Surrogate-model predictions

crystal, method, remark, result
tetragonal NbRu(101) with a monoclinic TiO(20-1) overlayer, ML-r²SCAN+rVV10, -, interface separation energy 3.5 J/m2
face-centered cubic Pd(111) with an orthorhombic ZrSi(111) overlayer, ML-r²SCAN+rVV10, -, interface separation energy 4.1 J/m2
tetragonal CdZnTe₂(100) [zincblende (110)] with a B2 YbIn(110) overlayer, ML-r²SCAN+rVV10, this method failed a lab check: work of separation, interface separation energy 1.2 J/m2
B2 PrCd(111) with a D8m W₅Si₃(101) overlayer, ML-r²SCAN+rVV10, -, interface separation energy 3.1 J/m2
orthorhombic Ru₂Si(001) with a δ-TaNi₃(001) overlayer, ML-r²SCAN+rVV10, -, interface separation energy 5.1 J/m2
tetragonal TaP(001) with a full-Heusler Co₂FeAl(110) overlayer, ML-r²SCAN+rVV10, -, interface separation energy 4.7 J/m2
trigonal NiTe₂(0001) with a B32 LiGa(111) overlayer, ML-r²SCAN+rVV10, -, interface separation energy 0.9 J/m2
K(110)/trigonal boria-type B₂O₃(01−11) interface, ML-r²SCAN+rVV10, this method failed a lab check: a work of adhesion's change between two substrates, work of interfacial separation per unit area 0.5 J/m2
SnSe(100) (Pnma) with a cubic ZrB₁₂(111) overlayer, ML-r²SCAN+rVV10, this method failed a lab check: work of separation, interface separation energy 1.1 J/m2
tetragonal Ga₂AsP(001) [zincblende (100)] with an orthorhombic ScGe(010) overlayer, ML-r²SCAN+rVV10, this method failed a lab check: work of separation, interface separation energy 1.7 J/m2
Pm-3m YAg(100) on I4/mmm TiGa3(001), ML-r²SCAN+rVV10, -, interface separation energy 3 J/m2
tetragonal RbAlF₄(001) with a cubic BaF₂(111) overlayer, ML-r²SCAN+rVV10, -, interface separation energy 0.1 J/m2
Fm-3m TiN(100) on I4/mmm CaO2(001), ML-r²SCAN+rVV10, this method failed a lab check: work of separation, interface separation energy 1.6 J/m2
hexagonal YSF(0001) with a tetragonal Fe₂B(101) overlayer, ML-r²SCAN+rVV10, this method failed a lab check: work of separation, interface separation energy 0.7 J/m2
zinc-blende BN(111)B with a hexagonal Cd(0001) overlayer, ML-r²SCAN+rVV10, this method failed a lab check: work of separation, interface separation energy 1 J/m2
Fd-3m YNi2(111) on P-31m CaSb2O6(11-20), ML-r²SCAN+rVV10, this method failed a lab check: work of separation, interface separation energy 4.2 J/m2
P-3m1 CaCd2Sb2(01-11) on R-3m NiBr2(0001), ML-r²SCAN+rVV10, -, interface separation energy 0.2 J/m2
I-42d AgAlSe2(110) on P-3m1 MgBe2N2(10-11), ML-r²SCAN+rVV10, -, interface separation energy 0.5 J/m2
Al(111)/TaN(10−10) (tungsten carbide type) interface, ML-r²SCAN+rVV10, "this method has passed no lab check, and failed one on pairs that react", work of interfacial separation per unit area 1.8 J/m2
Al3Sc(111) on Sr-ended SrMoO3(001) (cubic perovskite structure), ML-r²SCAN+rVV10, "this method has passed no lab check, and failed one on pairs that react", work of interfacial separation per unit area 1 J/m2
tetragonal BaCu₂O₂(001) with a tetragonal SrS₂(112) overlayer, ML-r²SCAN+rVV10, -, interface separation energy 1 J/m2
I4/mcm Mo5Si3(100) on Fm-3m Xe(100), ML-r²SCAN+rVV10, this method failed a lab check: work of separation, interface separation energy 0.3 J/m2
F-43m GaN(110) on P21/c Ca3WO6(010), ML-r²SCAN+rVV10, -, interface separation energy 1.9 J/m2
I41/a CaMoO4(001) on R-3c PrAlO3(01-12), ML-r²SCAN+rVV10, -, interface separation energy 1.5 J/m2